Machine-learning estimates, not calculations

At the surrogate HSE06 level, Na on Hf's site next to Ti on Hf's site in HfZrO4 (Pc) (an ordered alloy) (remark: shallow levels aren't counted) shows an ε(-1/-3) − E_v of 1.61 eV. According to surrogate HSE06, the (C_Ga + Ca_Ga) complex in gallium nitride (remark: shallow levels aren't counted) has an ε(+1/0) − E_v of 0.83 eV. At the estimated HSE06 level, the (O_Al + Sr_Al) complex in theta-aluminum oxide (C2/m) (remark: shallow levels aren't counted) shows an ε(-1/-2) − E_v of 3.88 eV. At the ML-predicted HSE06 level, the (Mo_Hf + Ti_Hf) complex in hafnia (Pca2₁) (remark: shallow levels aren't counted) shows an ε(-5/-6) − E_v of 5.87 eV. At the ML-estimated HSE06 level, the (S_O + V_Ge) complex in α-quartz germania (remark: shallow levels aren't counted) shows an ε(+2/+1) − E_v of 2.68 eV. According to ML-HSE06, Ag on Si's site next to Mg on Si's site in 4H-SiC (P63mc) (remark: shallow levels aren't counted) has an ε(-3/-4) − E_v of 2.49 eV. According to ML-predicted HSE06, Cd on Ga's site next to a vacancy of Ga in β-Ga2O3 (C2/m) (remark: shallow levels aren't counted) has an ε(+2/+1) − E_v of 0.66 eV. According to ML-HSE06, As on N's site next to interstitial Be in wurtzite AlN (P63mc) (remark: shallow levels aren't counted) has an ε(+4/+2) − E_v of 0.11 eV. At the surrogate HSE06 level, Fe on Si's site next to interstitial F in α-quartz SiO2 (P3221) (remark: shallow levels aren't counted) shows an ε(-1/-2) − E_v of 4.19 eV. According to ML-HSE06, the (Nb_Zr + Nᵢ) complex in monoclinic zirconium dioxide (remark: shallow levels aren't counted) has an ε(-1/-2) − E_v of 4.28 eV. At the ML-estimated HSE06 level, the (Al_Ti + P_Ti) complex in anatase titanium dioxide (remark: shallow levels aren't counted) shows an ε(+2/+1) − E_v of 0.71 eV. According to ML-estimated HSE06, Ti on Zn's site next to Y on Zn's site in ZnTe (F-43m) (remark: shallow levels aren't counted) has an ε(+1/0) − E_v of 1.92 eV. According to ML-estimated HSE06, Ag on Ga's site next to Hf on Ga's site in InGaZnO4 (P2/m) (an ordered alloy) (remark: shallow levels aren't counted) has an ε(0/-1) − E_v of 1.13 eV. According to ML-estimated HSE06, a Cd substitutional on Ga paired with vanadium in an interstitial position in gallium phosphide (remark: shallow levels aren't counted) has an ε(0/-1) − E_v of 2.07 eV. According to surrogate HSE06, a Ta substitutional on Ga paired with vanadium in an interstitial position in gallium arsenide (remark: shallow levels aren't counted) has an ε(+3/+2) − E_v of 0.19 eV. According to surrogate HSE06, the (Nᵢ + Niᵢ) complex in diamond (carbon) (remark: shallow levels aren't counted) has an ε(+1/0) − E_v of 1.91 eV.